Estimates for ideal, clean interfaces

Task: estimate the surrogate r2SCAN+rVV10 result for Te2O5 (001) (P21) with a MnPt (110) (P4/mmm) overlayer (remark: this method failed a lab check: work of separation).
Answer: interface separation energy 1.64 J/m2

Task: estimate the surrogate r2SCAN+rVV10 result for P63/mcm Zr5Si3(10-10) on Pm-3m Fe4N(100).
Answer: interface separation energy 4.42 J/m2

Q: What does surrogate r2SCAN+rVV10 give for ZrN (100) (Fm-3m) with a Zr3Te (110) (I-4) overlayer?
A: The interface separation energy is 2.88 J/m2.

Q: What does surrogate r2SCAN+rVV10 give for CsPbCl3 (110) (Pm-3m) with a Cu3NbS4 (110) (P-43m) overlayer?
A: The interface separation energy is 0.67 J/m2.

Task: estimate the surrogate r2SCAN+rVV10 result for Co (10-10) (P63/mmc) with a MoP (10-11) (P-6m2) overlayer.
Answer: interface separation energy 3.87 J/m2

Q: What does surrogate r2SCAN+rVV10 give for NbIr (110) (P4/mmm) with a ZrW2 (110) (Fd-3m) overlayer?
A: The interface separation energy is 5.21 J/m2.

Task: estimate the surrogate r2SCAN+rVV10 result for Hf (0001)/TaC (001) (remark: this method has passed no lab check, and failed one on pairs that react).
Answer: work of interfacial separation per unit area 3.57 J/m2

Q: What does surrogate r2SCAN+rVV10 give for Ca2AsI (0001) (R-3m) with a Ni2In3 (10-10) (P-3m1) overlayer (remark: this method failed a lab check: work of separation)?
A: The interface separation energy is 0.34 J/m2.

Task: estimate the surrogate r2SCAN+rVV10 result for Al3Sc (111)/ReB2 (11−20) (remark: this method has passed no lab check, and failed one on pairs that react).
Answer: work of interfacial separation per unit area 3.89 J/m2

Task: estimate the surrogate r2SCAN+rVV10 result for P4/mmm SrNb4O6(001) on I4/mmm Ba2PbO4(001) (remark: this method failed a lab check: work of separation).
Answer: interface separation energy 2.72 J/m2

Task: estimate the surrogate r2SCAN+rVV10 result for BaSnO3 (110) (Pm-3m) with a HfSiS (001) (P4/nmm) overlayer (remark: this method failed a lab check: work of separation).
Answer: interface separation energy 1.06 J/m2

Task: estimate the surrogate r2SCAN+rVV10 result for Ir (100) (Fm-3m) with a FePt (101) (P4/mmm) overlayer.
Answer: interface separation energy 4.79 J/m2

Q: What does surrogate r2SCAN+rVV10 give for Pmn21 AgCu2PS4(010) on P63/mmc BaAgP(0001)?
A: The interface separation energy is 0.72 J/m2.

Task: estimate the surrogate r2SCAN+rVV10 result for Pm-3m LuPd(111) on P-3m1 PtTe2(0001).
Answer: interface separation energy 1.8 J/m2

Q: What does surrogate r2SCAN+rVV10 give for HfMo2 (100) (Fd-3m) with a ZrTe3 (001) (P21/m) overlayer?
A: The interface separation energy is 2.71 J/m2.

Task: estimate the surrogate r2SCAN+rVV10 result for Pnma SrGd2O4(100) on P63/mmc MoSe2(0001).
Answer: interface separation energy 0.47 J/m2

Task: estimate the surrogate r2SCAN+rVV10 result for BiI3 (01-12) (R-3) with a Rb2S (110) (Fm-3m) overlayer.
Answer: interface separation energy 0.69 J/m2

Q: What does surrogate r2SCAN+rVV10 give for CaAg (010) (Cmcm) with a MgAu (111) (Pm-3m) overlayer?
A: The interface separation energy is 1.84 J/m2.

Q: What does surrogate r2SCAN+rVV10 give for CaSnO3 (001) (Pnma) with a RuO2 (100) (P42/mnm) overlayer (remark: this method failed a lab check: work of separation)?
A: The interface separation energy is 2.36 J/m2.

Task: estimate the surrogate r2SCAN+rVV10 result for Fdd2 Y3Ge5(010) on I4/m Ti5Te4(110).
Answer: interface separation energy 0.93 J/m2

Task: estimate the surrogate r2SCAN+rVV10 result for RbHoO2 (10-14) (R-3m) with a VIr3 (110) (Pm-3m) overlayer (remark: this method failed a lab check: work of separation).
Answer: interface separation energy 1.62 J/m2

Task: estimate the surrogate r2SCAN+rVV10 result for Nb2AlC (0001) (P63/mmc) with a K (110) (Im-3m) overlayer.
Answer: interface separation energy 0.98 J/m2

Q: What does surrogate r2SCAN+rVV10 give for CaTiO3 (001) (Pnma) with a RbCaF3 (110) (Pm-3m) overlayer?
A: The interface separation energy is 1.02 J/m2.

Task: estimate the surrogate r2SCAN+rVV10 result for F-43m InP(100) on I4mm Pb2ZrTiO6(110) [perovskite (100)].
Answer: interface separation energy 1.23 J/m2